Output of a DFT surrogate for known or invented materials

- La3Cd2Sb3O14 (R-3m), (11-20) surface, from the bulk band edges: ML-HSE06 ionization potential (IP) 5.97 eV
- zinc diphosphate(01-1) (No. 2), from the bulk band edges: ML-r²SCAN ionization potential (IP) 8.28 eV
- Sr3MgP2O9(01-12) (No. 164), from the bulk band edges: ML-r²SCAN ionization potential (IP) 5.55 eV
- Cs6InSb3(001) (No. 11), from the bulk band edges: ML-HSE06 ionization potential (IP) 2.06 eV
- Zr2ScGa5Au2O14(11-23) (No. 166), from the bulk band edges: ML-r²SCAN ionization potential (IP) 5.32 eV
- K3AgCr2O8(11-20) (No. 164), from the bulk band edges: ML-HSE06 ionization potential (IP) 7.14 eV
- KB5O8(011) (No. 14), from the bulk band edges: ML-r²SCAN ionization potential (IP) 7.76 eV
- Ba3Ti2O7(100) (No. 36), from the bulk band edges: ML-HSE06 ionization potential (IP) 4.12 eV